Estimated by a model fitted to DFT

estimated r2SCAN+rVV10 run on La3TaO7 (001)/Bi2O2Se (101) stack finished: interface separation energy = 1 J m⁻²
estimated r2SCAN+rVV10 run on NbRu (101)/MgH2 (101) stack (remark: this method failed a lab check: work of separation) finished: interface separation energy = 2.5 J m⁻²
estimated r2SCAN+rVV10 run on interface between Ca (001) and polar orthorhombic hafnia-type ZrO2 (100) (remark: this method failed a lab check: a work of adhesion's change between two substrates) finished: work of interfacial separation per unit area = 1.5 J m⁻²
estimated r2SCAN+rVV10 run on Fm-3m Al(111) on I4/mmm Y2BiO2(001) finished: interface separation energy = 2.1 J m⁻²
estimated r2SCAN+rVV10 run on MoC (10-10)/Ca3BiN (110) stack (remark: this method failed a lab check: work of separation) finished: interface separation energy = 1.3 J m⁻²
estimated r2SCAN+rVV10 run on AuSn4 (110)/Mo2N (001) stack finished: interface separation energy = 2.1 J m⁻²
estimated r2SCAN+rVV10 run on HoTl (110)/VIr3 (111) stack finished: interface separation energy = 3.6 J m⁻²
estimated r2SCAN+rVV10 run on Bi(0001) on InTaO4(010) (wolframite structure) (remark: this method failed a lab check: a work of adhesion's change between two substrates) finished: work of interfacial separation per unit area = 0.5 J m⁻²
estimated r2SCAN+rVV10 run on P63/mcm Zr5Si3(10-11) on Pm-3m MgAu(110) finished: interface separation energy = 2.3 J m⁻²
estimated r2SCAN+rVV10 run on Pm-3m MgPd(110) on Pnma YF3(010) (remark: this method failed a lab check: work of separation) finished: interface separation energy = 0.7 J m⁻²
estimated r2SCAN+rVV10 run on MoP2 (021)/AlN (10-10) stack (remark: this method failed a lab check: work of separation) finished: interface separation energy = 1.8 J m⁻²
estimated r2SCAN+rVV10 run on interface between Pd (111) and Mo5Si3 (101) (remark: this method has passed no lab check, and failed one on pairs that react) finished: work of interfacial separation per unit area = 4.5 J m⁻²